compound  symmetry  case  method  remark  acceptor level (0/−1) above Ev [eV]
monoclinic CaY₂Se₄  #10  Cl_Se defect  ML-hybrid DFT (HSE06)  further charges may be stable  2.41
Cu2WO4  P-1  interstitial H  ML-DD-RSH-CAM  further charges may be stable  2.85
orthorhombic Ir₂S₃ (iridium sesquisulfide)  #60  Mn_Ir defect  ML-r2SCAN with HSE06 band edges  further charges may be stable  0.57
rhombohedral SrY₂HfO₆  #146  Si_Hf defect  ML-r2SCAN with HSE06 band edges  further charges may be stable  5.22